Machine-learning estimates, not calculations

tetragonal WO3 (001)/trigonal AgScSe2 (10-12) by ML-estimated r2SCAN+rVV10 => work per unit area to separate the interface into two free surfaces 0.4 J/m2
Pm-3m Ti3InN(110) on R-3m Sr2NBr(10-14) by ML-estimated r2SCAN+rVV10 (remark: this method failed a lab check: work of separation) => work per unit area to separate the interface into two free surfaces 1.9 J/m2
Sc (0001)/layered boron nitride-type BN (0001) interface by ML-estimated r2SCAN+rVV10 (remark: this method failed its lab check) => reversible work per unit area to separate the interface into two free surfaces 0.4 J/m2
cubic NiAl (110)/monoclinic TaSb2 (001) by ML-estimated r2SCAN+rVV10 => work per unit area to separate the interface into two free surfaces 2.8 J/m2
rhombohedral PdCoO2 (01-12)/orthorhombic Sr2Nb2O7 (010) by ML-estimated r2SCAN+rVV10 (remark: this method failed a lab check: work of separation) => work per unit area to separate the interface into two free surfaces 0.8 J/m2
body-centered cubic Na (110)/cubic ZrO2 (110) by ML-estimated r2SCAN+rVV10 (remark: this method failed a lab check: work of separation) => work per unit area to separate the interface into two free surfaces 0.7 J/m2
hexagonal NbSi2 (0001)/hexagonal SrCuAs (11-20) by ML-estimated r2SCAN+rVV10 (remark: this method failed a lab check: work of separation) => work per unit area to separate the interface into two free surfaces 2 J/m2
cubic Fe4N (111)/cubic LaZn (110) by ML-estimated r2SCAN+rVV10 => work per unit area to separate the interface into two free surfaces 2.9 J/m2